Properties predicted by machine learning for possibly hypothetical materials

ML-r2SCAN+rVV10 gives a-Nb₀.₅₁H₀.₄₉ (2.521 g/cm3) (remark: a learned potential made the glass) a mean bond length ⟨d⟩ of 2.169 Å.